formula  space group  system  method  remark  result
Ba2TiO4  Pnma  -  ML-DFT-HSE06  -  static permittivity 16.9
Ba<sub>2</sub>SnZn<sub>4</sub>In<sub>3</sub>  P-4m2  neutral indium vacancy (V<sub>In</sub>), at the In-rich extreme  ML-DFT-r2SCAN  -  defect formation energy 1.15 eV
Sc3NpAsBr4O7  I4/m  -  ML-DFT-r2SCAN  -  static permittivity 19.5
Y3Zn3FeGa2  P-62m  neutral Ga vacancy, Ga-rich  ML-DFT-r2SCAN  -  defect formation energy 2.04 eV
Na<sub>5</sub>La<sub>4</sub>Hf<sub>4</sub>O<sub>16</sub>F  I-4  -  ML-DFT-r2SCAN  -  predicted band gap 4.62 eV
Nb/AlAs(001)  -  -  ML-DFT-r2SCAN  -  interface energy 0.53 J/m²
MgO  P6<sub>3</sub>mc  (21-30) face, from the bulk band edges  ML-DFT-HSE06  -  ionization energy 6.57 eV
Ga<sub>0.1</sub>Ge<sub>0.1</sub>Te<sub>0.21</sub>Se<sub>0.59</sub> glass  -  -  ML-DFT-HSE06  a learned potential made the glass  predicted gap without tail states 1.73 eV
SrO<sub>2</sub>(001) [I4/mmm]/SrY<sub>2</sub>O<sub>4</sub>(001) [Pnma], lattice match 2  -  -  ML-r²SCAN+rVV10 with HSE06 band edges  -  valence offset (film less substrate) 0.13 eV
Ir  Fm-3m  dilute limit of Ag doping  ML-DFT-r2SCAN  -  heat of solution from its element 1.61 eV
Al<sub>0.48</sub>Te<sub>0.39</sub>Zr<sub>0.13</sub>O<sub>1.76</sub> glass  -  -  ML-DFT-r2SCAN  a learned potential made the glass  static dielectric constant 13.4
Ba<sub>4</sub>YAs<sub>3</sub>F<sub>26</sub>  P2<sub>1</sub>  -  ML-DFT-HSE06  -  electronic permittivity 2.10
ThMo<sub>2</sub>Si<sub>2</sub>C  P4/mmm  (110) face  ML-DFT-r2SCAN  -  work function 3.79 eV
lanthanum silicon oxynitride glass (Si/(La+Si) = 0.22, N/(N+O) = 0.56)  -  -  ML-r²SCAN+rVV10  a learned potential made the glass  Young's modulus 81 GPa
CrTa<sub>2</sub>O<sub>5</sub>N  Pmn2<sub>1</sub>  -  ML-r²SCAN+U  without LO-TO splitting  top optical phonon 894 cm-1
Si<sub>0.49</sub>Mg<sub>0.45</sub>Al<sub>0.06</sub>O<sub>1.52</sub> glass  -  -  ML-DFT-r2SCAN  a learned potential made the glass  static dielectric constant 6.87
Zr<sub>27</sub>TiMn<sub>2</sub>In<sub>6</sub>  Pmmm  indium–zirconium anti-site defect pair, charge: 0  ML-DFT-r2SCAN  -  energy to exchange two nearby atoms 0.19 eV
a-SiO<sub>2</sub>/a-HfO<sub>2</sub> interface with In–Nd oxide interlayer (cation ratio 50:50)  -  -  ML-DFT-r2SCAN  a learned potential made the glass; this method failed a lab check; the HfO2 is largely crystalline  threshold shift -0.383 V
BiGaO<sub>3</sub>(001) [Pcca]/SrZn<sub>2</sub>As<sub>2</sub>(0001) [P-3m1]  -  -  ML-r²SCAN+rVV10 with HSE06 band edges  -  valence offset (film less substrate) -2.61 eV
SrGeO<sub>3</sub>/SrTiO<sub>3</sub> heterojunction on a (001) SrHfO<sub>3</sub> substrate  -  -  an ML model of a dielectric-dependent hybrid with spin–orbit coupling  this method failed a lab check  hole barrier from the first layer into the second -0.04 eV
SrAu<sub>2</sub>O<sub>4</sub>(112) [I4<sub>1</sub>/a] contacted by PtIn<sub>2</sub>(110) [Fm-3m]  -  -  ML-r²SCAN+rVV10 with HSE06 band edges  this method failed a lab check  electron barrier 1.28 eV
SrZrRuO6  P-31c  (10-12) surface  ML-DFT-r2SCAN  -  work function 5.85 eV
Zr<sub>16</sub>BiN<sub>5</sub>  P-31m  -  ML-DFT-r2SCAN  -  energy of formation -0.92 eV/atom
BaAl<sub>2</sub>Ti<sub>3</sub>O<sub>10</sub>  Amm2  -  ML-DFT-HSE06  -  static permittivity 20.7
double perovskite Sr<sub>2</sub>MnUO<sub>6</sub>  -  -  ML-r²SCAN+U  -  energy of formation -3.13 eV/atom
MgGeAs<sub>2</sub>(100) [I-42d]/Zn<sub>2</sub>V<sub>2</sub>O<sub>7</sub>(110) [C2/m]  -  -  ML-r²SCAN+rVV10 with HSE06 band edges  -  valence offset (film less substrate) 2.82 eV
Ca<sub>3</sub>VO<sub>4</sub>  I4/mmm  -  ML-r²SCAN+U+rVV10  -  shear modulus 94 GPa
PmPo  Fm-3m  -  ML-r²SCAN+rVV10  -  bulk modulus 59 GPa
beta-W  -  dilute limit of Mo doping  ML-DFT-r2SCAN  -  heat of solution from its element 0.04 eV
Pb2(SeO4)F2  C2/c  -  ML-DFT-r2SCAN  -  electronic permittivity 3.73
Na<sub>2</sub>CdNiF<sub>6</sub>  R3  -  ML-r²SCAN+U  -  predicted band gap 4.30 eV
CaMnFeBO<sub>6</sub>  P1  300 K  ML-DFT-r2SCAN  -  isotopically pure lattice thermal conductivity 6.9 W/(m K)